Q: What does ML-r2SCAN+rVV10 give for Ni$_{2}$Si(101) with a Zr(0001) overlayer (remark: this method failed a lab check)?
A: The interfacial cleavage energy is 4.40 J/m^2.

Task: estimate the ML-r2SCAN+rVV10 result for Na$_{2}$O(110) with a Rh(001) overlayer (remark: this method failed a lab check).
Answer: interfacial cleavage energy 1.51 J/m^2

Q: What does ML-r2SCAN on a learned potential's paths give for K migration by the interstitial mechanism in K2Pb2US6 [C2/m] (charge: 2, path: the easiest)?
A: The activation energy for migration is 0.37 eV.

Q: What does ML-r2SCAN with HSE06 band edges give for AlGaN$_{2}$(0001) covered by YS (remark: this method failed a lab check)?
A: The Schottky barrier to the conduction band is 1.34 eV.

Task: estimate the ML-r2SCAN+U result for a (100)-oriented surface of Ba$_{2}$O$_{6}$VW [Fm-3m].
Answer: E$_{surf}$ 1.32 J/m^2

Task: estimate the ML-r2SCAN+rVV10 result for NaSe$_{2}$Tb [I4$_{1}$/amd].
Answer: direction-averaged coefficient of linear thermal expansion (CLTE) at 300 K 16.2 ppm/K

Q: What does ML-r2SCAN meta-GGA give for Mo$_{2}$O$_{27}$RuTi$_{49}$ [P4/mbm]?
A: The formation energy is -2.03 eV atom⁻¹.

Q: What does an ML model of a dielectric-dependent hybrid + SOC give for KTaO3/AgSbO3 on NdGaO3(001) (remark: this method failed a lab check)?
A: The conduction band step from KTaO$_{3}$ to AgSbO$_{3}$ is -2.03 eV.

Q: What does ML-r2SCAN with HSE06 band edges give for β-Ga$_{2}$O$_{3}$(100) covered by NbC (remark: this method failed a lab check)?
A: The Schottky barrier to the conduction band is 0.11 eV.

Task: estimate the ML-r2SCAN+rVV10 with HSE06 band edges result for ML PbI$_{2}$ in contact with NbSe$_{2}$ (remark: this method failed a lab check).
Answer: Schottky barrier to the conduction band 1.51 eV

Task: estimate the ML-r2SCAN meta-GGA result for Ce2Rh2Ag [Cmce].
Answer: formation energy -0.61 eV atom⁻¹

Task: estimate the ML-r2SCAN meta-GGA result for amorphous Ta$_{2}$O$_{5}$–SiO$_{2}$–La$_{2}$O$_{3}$ (38 mol% Ta$_{2}$O$_{5}$, 45 mol% SiO$_{2}$, 17.1 mol% La$_{2}$O$_{3}$) (remark: a learned potential made the glass).
Answer: estimated bandgap with tail states 3.92 eV

Q: What does ML-HSE06 hybrid DFT give for Ag$_{3}$CrS$_{3}$ [R3c]?
A: The optical dielectric constant is 7.63.

Q: What does ML-HSE06 hybrid DFT give for Ta3O6N [Cc]?
A: The ε(0) is 38.7.

Q: What does ML-HSE06 hybrid DFT give for Cl$_{4}$FK$_{5}$ [I4/mmm]?
A: The estimated bandgap is 6.56 eV.

Q: What does ML-r2SCAN on a learned potential's paths give for migration of the gallium interstitial in D022 Ga$_{3}$Ta (path: the easiest)?
A: The activation energy for migration is 0.64 eV.

Task: estimate the ML-r2SCAN with HSE06 band edges result for ZnO(10-10) covered by Sc$_{3}$In (remark: this method failed a lab check).
Answer: Schottky barrier to the conduction band -0.22 eV

Task: estimate the ML-r2SCAN+U result for Mg$_{2}$MnNiO$_{6}$ [R3].
Answer: shear elastic modulus 102 GPa

Q: What does an ML model of a learned potential give for amorphous Ga16Se7Te77?
A: The density is 5.48 g/cm³.

Q: What does ML-r2SCAN meta-GGA give for Cs16SrO14F18 [P2221]?
A: The CBM effective mass is 24.2 mₑ.

Task: estimate the ML-r2SCAN+U result for Ni$_{2}$O$_{7}$Rb$_{2}$Ti$_{2}$ [P-31m].
Answer: shear elastic modulus 43.9 GPa

Q: What does ML-r2SCAN meta-GGA give for amorphous Bi44Hf29Se27 oxide (remark: a learned potential made the glass)?
A: The zero-frequency dielectric constant is 19.2.

Task: estimate the ML-r2SCAN meta-GGA result for Sr4Ti5Si4O22 [C2/m].
Answer: hole effective mass m$_{p}$* 5.4 mₑ

Task: estimate the ML-r2SCAN meta-GGA result for Mg$_{4}$O$_{9}$V$_{2}$ [P-3c1] (at 300 K).
Answer: isotopically pure lattice thermal conductivity 5.1 W m-1 K-1

Q: What does an ML model of the study of a defect (r2SCAN+rVV10, against HSE06's band edges, with one trapped carrier's self-interaction removed) give for a fluorine atom occupying a sulfur lattice site (F$_{\mathrm{S}}$) in Be$_{2}$CdS$_{5}$Zn$_{2}$ [P1] (remark: further charges may be stable)?
A: The defect formation enthalpy at mid-gap E$_{F}$ under the growth conditions most favourable to the defect is 1.65 eV.

Task: estimate the ML-r2SCAN meta-GGA result for CaHf2O3 [P63/mmc].
Answer: Drude plasma energy ħΩ_p 2.04 eV

Task: estimate the ML-r2SCAN+rVV10 result for FeRbS$_{2}$ [C2/c] (at 300 K).
Answer: isotopically pure lattice thermal conductivity 1.96 W m-1 K-1

Q: What does ML-r2SCAN+rVV10 give for a (01-15)-oriented surface of LaScTe$_{2}$ [R-3m]?
A: The E$_{surf}$ is 0.69 J/m^2.

Q: What does ML-r2SCAN and HSE06 give for Bi3ZrNbO9 [P21]?
A: The ε(0) is 52.8.

Q: What does ML-HSE06 hybrid DFT give for CaHo$_{2}$In$_{4}$Se$_{2}$Te$_{8}$ [P1] (remark: 4f levels left out)?
A: The estimated bandgap is 1.62 eV.

Q: What does ML-HSE06 + SOC give for InAs0.125P0.875/In0.375Al0.25Ga0.375As on InP(110) (remark: this method failed a lab check)?
A: The conduction band step from InAs$_{0.125}$P$_{0.875}$ to In$_{0.375}$Al$_{0.25}$Ga$_{0.375}$As is -0.02 eV.

Q: What does ML-r2SCAN meta-GGA give for a (100)-oriented surface of Hf$_{4}$O$_{32}$SnSr$_{23}$ [Cmmm]?
A: The E$_{surf}$ is 0.55 J/m^2.